Estimates for ideal, clean interfaces

With surrogate r2SCAN+rVV10, we obtain for cubic VN(100) covered by cubic SrTl(111) a work of separation W_sep of 1.1 J/m2.
Calculations on cubic ScPt₃(111) covered by tetragonal TaO₂(101) with surrogate r2SCAN+rVV10 yield a work of separation W_sep of 3.4 J/m2.
Calculations on I-4 Ni3P(110) on R-3m CuRhO2(01-12) with surrogate r2SCAN+rVV10 (remark: this method failed a lab check: work of separation) yield a work of separation W_sep of 2 J/m2.
Calculations on cubic YSe(100) covered by orthorhombic Cu₂SnTe₃(010) with surrogate r2SCAN+rVV10 yield a work of separation W_sep of 1.1 J/m2.
Calculations on cubic Ca(110) covered by tetragonal MoSi₂(001) with surrogate r2SCAN+rVV10 yield a work of separation W_sep of 2.5 J/m2.
With surrogate r2SCAN+rVV10, we obtain for tetragonal CdAs₂(100) covered by rhombohedral CaMgC₂O₆(10-14) a work of separation W_sep of 0.6 J/m2.
With surrogate r2SCAN+rVV10, we obtain for tetragonal FePt(101) covered by rhombohedral PtTe(0001) a work of separation W_sep of 1.6 J/m2.
With surrogate r2SCAN+rVV10, we obtain for tetragonal CaHCl(001) covered by rhombohedral SrCN₂(01-12) a work of separation W_sep of 0.5 J/m2.
With surrogate r2SCAN+rVV10, we obtain for the β-YF3-type YF₃(001)–Mg(0001) interface (remark: this method failed a lab check: a work of adhesion's change between two substrates) a work of separation W_sep of 0.7 J/m2.
Calculations on cubic HfC(100) covered by cubic ScAl₃(100) with surrogate r2SCAN+rVV10 yield a work of separation W_sep of 2.4 J/m2.
Calculations on monoclinic BiO₂(100) covered by M'-GdTaO₄(001) with surrogate r2SCAN+rVV10 yield a work of separation W_sep of 0.8 J/m2.
Calculations on tetragonal TaTe₄(100) covered by cubic ZrIr₃(111) with surrogate r2SCAN+rVV10 yield a work of separation W_sep of 1.9 J/m2.
Calculations on cubic NaCl(100) covered by tetragonal Zn₃P₂(001) with surrogate r2SCAN+rVV10 yield a work of separation W_sep of 0.5 J/m2.
With surrogate r2SCAN+rVV10, we obtain for cubic Sc₃InN(111) covered by fcc Cu(110) a work of separation W_sep of 3 J/m2.
With surrogate r2SCAN+rVV10, we obtain for rhombohedral GaBO₃(10-11) covered by orthorhombic BeSiN₂(010) a work of separation W_sep of 2.2 J/m2.
Calculations on B2 TiTc(110) covered by CsCl-type TbZn(111) with surrogate r2SCAN+rVV10 yield a work of separation W_sep of 3.3 J/m2.